Surrogate-model predictions

{"formula": "TaAs2(20-1) (C2/m) deposited on CaMg2N2(0001) (P-3m1)", "xc": "ML-r2SCAN+rVV10", "remark": "this method failed a lab check: work of separation", "work of separation W_sep [J/m2]": 1}